Estimated by a model fitted to DFT

diamond cubic Si (Fd$\bar{3}$m), Br–Mn complex (Br$_\text{Si}$–Mn$_\text{i}$) | ML-predicted DFT-HSE06 | binding energy (positive if they attract) (Br_Si(+1) + Mn_i(+1) → Br_Si–Mn_i(+2)) 0.71 eV